Machine-learning estimates, not calculations

1. 4H-SiC, F_C-Pd_Si pair: estimated HSE06 (remark: shallow levels aren't counted) location of ε(0/-1) above the valence band edge 2.23 eV
2. rhombohedral LaAlO3, C_Al substitution next to Ca on the Al site: ML-estimated HSE06 (remark: shallow levels aren't counted) transition level above valence band (+3/+2) 0.3 eV
3. monoclinic ZrO2 (P21/c), substitutional In on the Zr site paired with substitutional Sr on the Zr site at nearest-neighbour distance: surrogate HSE06 (remark: shallow levels aren't counted) thermodynamic 0/-1 level above the valence band 0.74 eV
4. wurtzite BeO (P63mc), F in place of one O atom next to Ga on the Be site: ML-predicted HSE06 (remark: shallow levels aren't counted) 0/-2 thermodynamic level (from VBM) 7.74 eV
5. tetragonal rutile SnO2, single Y atom replacing Sn and a single In atom replacing Sn side by side: surrogate HSE06 (remark: shallow levels aren't counted) -1/-2 level relative to the VBM 1.44 eV
6. β-Ga2O3, In occupying one Ga site and one Sr atom in place of a host Ga atom side by side: ML-HSE06 (remark: shallow levels aren't counted) 0/-1 level relative to the VBM 0.92 eV
7. cubic diamond (C), nearest-neighbour configuration of a single Co interstitial and the Fe interstitial: ML-HSE06 (remark: shallow levels aren't counted) position of the +1/0 level above the VBM 3.35 eV
8. HfO2 (Pca21), nearest-neighbor pair of substitutional Nb on the Hf sublattice and Cu replacing a Hf atom: ML-predicted HSE06 (remark: shallow levels aren't counted) E(+2/+1) − E_VBM 0.52 eV
9. wurtzite AlN, As on N's site next to Zn on Al's site: surrogate HSE06 (remark: shallow levels aren't counted) ε(0/-1) above the valence band maximum 2.29 eV
10. β-Si3N4, Li on Si's site next to a vacancy of Si: surrogate HSE06 (remark: shallow levels aren't counted) (+1/0) level measured from the valence band maximum 0.54 eV
11. wurtzite ZnO (P63mc), Sn_Zn substitutional defect and the Br-on-O substitution on neighbouring sites: ML-predicted HSE06 (remark: shallow levels aren't counted) ε(+2/+1) above the valence band maximum 2.04 eV
12. rutile GeO2 (P42/mnm), 1NN complex of a single Cr interstitial with In substituting for Ge: estimated HSE06 (remark: shallow levels aren't counted) +1/0 charge-state transition energy above the VBM 2.99 eV
13. zinc-blende CdTe (F-43m), substitutional I on the Te sublattice next to a Cd atom at an interstitial site: surrogate HSE06 (remark: shallow levels aren't counted) thermodynamic +3/+1 level above the valence band 0.99 eV
14. rutile TiO2 (P42/mnm), nearest-neighbour pair of one Li atom in an interstitial position and the H_i defect: ML-estimated HSE06 (remark: shallow levels aren't counted) transition level above valence band (+2/+1) 3.23 eV
15. HfZrO4 (Pc), magnesium at a zirconium site paired with the oxygen vacancy, an ordered alloy: surrogate HSE06 (remark: shallow levels aren't counted) transition level for -2/-4 relative to the VBM 5.45 eV
16. SiGe, ordered as zinc blende (the real alloy is random), O substituting for Si as a nearest neighbour of the Be_i defect: ML-HSE06 (remark: shallow levels aren't counted) thermodynamic +2/0 level above the valence band 0.19 eV